Properties predicted by machine learning for real and hypothetical materials:

With ML-r²SCAN shifted to the HSE06 gap with spin–orbit coupling, we obtain for Pa2PoSe7 [R-3m] an onset of direct absorption at 10 per μm of 1.6 eV.